Estimates from a network trained on simulations for known or invented materials

When amorphous La0.64Bi0.24Ta0.12O1.62 is calculated with ML-r²SCAN+rVV10 (remark: a learned potential made the glass), the Young's modulus is 68 GPa. When amorphous B30Co6Fe55H9 is calculated with ML-r²SCAN (remark: a learned potential made the glass; the modulus is about 15% above a fully relaxed glass's), the Young's modulus is 201 GPa. When amorphous B19Co34Mo47 is calculated with ML-r²SCAN (remark: a learned potential made the glass; the modulus is about 15% above a fully relaxed glass's), the Young's modulus is 201 GPa. We ran ML-r²SCAN on amorphous W63Zr37 (remark: a learned potential made the glass; the modulus is about 15% above a fully relaxed glass's) and found that its Young's modulus is 130 GPa. We ran ML-r²SCAN+rVV10 on amorphous Si77Ta14Al9 oxynitride with 20% N (remark: a learned potential made the glass) and found that its Young's modulus is 97 GPa. When amorphous Sb28Se14Si31Te27 is calculated with ML-r²SCAN+rVV10 (remark: a learned potential made the glass), the Young's modulus is 26 GPa. When amorphous La0.47Ti0.39Nb0.14O1.835 is calculated with ML-r²SCAN+rVV10 (remark: a learned potential made the glass), the Young's modulus is 91 GPa. When amorphous Ga14Te75Se11 is calculated with ML-r²SCAN+rVV10 (remark: a learned potential made the glass), the Young's modulus is 21 GPa. When amorphous Al75N14C7H4 at 2.348 g/cm³ is calculated with ML-r²SCAN+rVV10 (remark: a learned potential made the glass), the Young's modulus is 129 GPa. When amorphous Ta0.53Ga0.3Ge0.17O2.115 is calculated with ML-r²SCAN+rVV10 (remark: a learned potential made the glass), the Young's modulus is 83 GPa. We ran ML-r²SCAN+rVV10 on amorphous Se14Si12Te74 (remark: a learned potential made the glass) and found that its Young's modulus is 17 GPa. When amorphous Si57B28Sr15 oxide is calculated with ML-r²SCAN+rVV10 (remark: a learned potential made the glass), the Young's modulus is 51 GPa. We ran ML-r²SCAN+rVV10 on amorphous Zr38Ta34In28 oxide (remark: a learned potential made the glass) and found that its Young's modulus is 114 GPa. When amorphous Lu0.61Hf0.39O1.695 is calculated with ML-r²SCAN+rVV10 (remark: a learned potential made the glass), the Young's modulus is 131 GPa. When amorphous Si21Sn19Te60 is calculated with ML-r²SCAN+rVV10 (remark: a learned potential made the glass), the Young's modulus is 20 GPa. When amorphous N59Ti21Nb11Al9 is calculated with ML-r²SCAN (remark: a learned potential made the glass; the modulus is about 15% above a fully relaxed glass's), the Young's modulus is 174 GPa.